Neural-network predictions (not calculations):

compound, space group, theory, hole Frohlich coupling
CaLaAl3S7, #4, ML-r²SCAN, 3.10
SrCaMnBi, #216, ML-r2SCAN+rVV10 and r2SCAN, 0.46
CaAl12Sn7Se7O26, P-1, ML-r²SCAN, 5.1
Na4HoAlH2O6, Cmcm, ML-r²SCAN, 10.5
ordered AlSb0.5P0.5, #122, ML-r²SCAN, 0.228
Bi2MoO6, #64, ML-r²SCAN, 2.74
ordered MgTiAl1.5Ga0.5O6, #25, ML-r²SCAN, 5.4
LiYSe2, R-3m, ML-r²SCAN, 2.26
Ba3Sc2S6, I4/mmm, ML-r2SCAN+rVV10 and r2SCAN, 2.61
Sr2ZnP2, #36, ML-r2SCAN+rVV10 and r2SCAN, 0.92
Y2PtZrO6, #12, ML-r²SCAN, 3.9
BaAl4P2O12, #1, ML-r²SCAN, 11.7